crystal & space group & system & method & remark & result \\
\hline
glassy Al$_{0.8}$La$_{0.15}$Mg$_{0.05}$O$_{1.475}$ & - & - & ML-r²SCAN & a learned potential made the glass & energy of formation -3.2 eV/atom \\
Bi$_{4}$O$_{4}$Se$_{3}$ & Amm2 & - & ML-HSE06 & - & ε$_{∞}$ 10 \\
1L-MoSi$_{2}$N$_{4}$/Ru(0001) interface & - & - & ML-r²SCAN+rVV10 with HSE06 band edges & this method failed a lab check & Schottky barrier height for electrons 0.3 eV \\
glassy Ba$_{0.16}$Ge$_{0.25}$Se$_{0.59}$ & - & - & ML-r²SCAN+rVV10 & a learned potential made the glass & elastic modulus (E) 22 GPa \\
Mo(110)/BaO-terminated BaZrO$_{3}$(001) & - & - & ML-r²SCAN+rVV10 with HSE06 band edges & - & Schottky barrier height for electrons 1.0 eV \\
Sr3Ta6VFeReO10 & P-3m1, No. 164 & - & ML-HSE06 & - & predicted energy band gap 0.0 eV \\
LuYMgSnO6 & P21 & Mg migration by the interstitial mechanism, charge: 2, path: the easiest & ML-r²SCAN on a learned potential's paths & - & E$_{mig}$ 1.1 eV \\
YFeO$_{3}$(100) [Pnma]/CuInS$_{2}$(101) [I-42d] heterointerface & - & - & ML-r²SCAN+rVV10 with HSE06 band edges & - & E$_{v}$(YFeO$_{3}$) - E$_{v}$(CuInS$_{2}$) -1.9 eV \\